Surrogate-model predictions

{"compound": "Ir(111) on IrSi(011) (MnP structure)", "method": "ML-r2SCAN+rVV10", "remark": "this method has passed no lab check, and failed one on pairs that react", "work of separation (WoS) [J m-2]": 3.8}
{"compound": "Ti3AlC(110) (Pm-3m)/TaSe3(001) (P21/m) junction", "method": "ML-r2SCAN+rVV10", "work of interfacial separation [J m-2]": 3.5}